crystal  symmetry  method  remark  result
amorphous Si10Zn4Se86  -  ML-DFT (r2SCAN)  a learned potential made the glass  static dielectric constant 7.8
orthorhombic CrPd$_{6}$Ag  Pmm2, no. 25  ML-DFT (r2SCAN)  -  formation enthalpy -0.07 eV/atom